Machine-learning estimates, not calculations

Formula	Symmetry	System	Theory	Result
zinc-blende GaAs	F-43m	Li on Ga's site next to Se on As's site	ML-HSE	binding energy (positive if they attract) (Li_Ga(-1) + Se_As(+1) → Li_Ga–Se_As(0)) 0.85 eV
baddeleyite-type hafnium(IV) oxide	-	substitutional In on the Hf site paired with O on the Hf site	ML-estimated HSE	binding energy (positive if they attract) (In_Hf(-1) + O_Hf(+2) → In_Hf–O_Hf(+1)) 0.84 eV
4H-carborundum	-	substitutional Ge on the Si site paired with substitutional La on the C site	ML-HSE	binding energy (positive if they attract) (Ge_Si(0) + La_C(+3) → Ge_Si–La_C(+3)) 0.31 eV
bixbyite diindium trioxide	-	substitutional Ta on the In site paired with a vacant In site	ML-HSE	binding energy (positive if they attract) (Fermi level at the host's own trapped hole's level) -0.22 eV
red copper oxide	Pn-3m	C at an interstitial site paired with Fe at an interstitial site	surrogate HSE	binding energy (positive if they attract) (Fermi level at mid-gap) 1.97 eV
monoclinic zirconium(IV) oxide	P21/c	substitutional Ge on the Zr site paired with substitutional I on the O site	surrogate HSE	binding energy (positive if they attract) (Ge_Zr(0) + I_O(+1) → Ge_Zr–I_O(+1)) 1.33 eV
wurtzite GaN	P63mc	Cu on Ga's site next to Zr on Ga's site	surrogate HSE	binding energy (positive if they attract) (Cu_Ga(0) + Zr_Ga(+1) → Cu_Ga–Zr_Ga(+1)) 0.17 eV
aluminium nitride	-	substitutional As on the Al site paired with substitutional Ga on the Al site	estimated HSE	binding energy (positive if they attract) (As_Al(+2) + Ga_Al(0) → As_Al–Ga_Al(+2)) 0.01 eV
sapphire (aluminum(III) oxide)	-	substitutional Sn on the Al site paired with Cl at an interstitial site	ML-HSE	binding energy (positive if they attract) (Fermi level at the valence band's top) -0.7 eV
wurtzite beryllium monoxide	P63mc	substitutional B on the Be site paired with substitutional Ga on the Be site	ML-predicted HSE	binding energy (positive if they attract) (B_Be(-1) + Ga_Be(-1) → B_Be–Ga_Be(-2)) 1.07 eV
hafnium zirconate	Pc	substitutional Li on the Hf site paired with substitutional Y on the Zr site, ordered mixed crystal	ML-predicted HSE	binding energy (positive if they attract) (Fermi level at the conduction band's bottom) -0.32 eV
indium monophosphide	-	substitutional Y on the In site paired with H at an interstitial site	surrogate HSE	binding energy (positive if they attract) (Fermi level at the valence band's top) 0.22 eV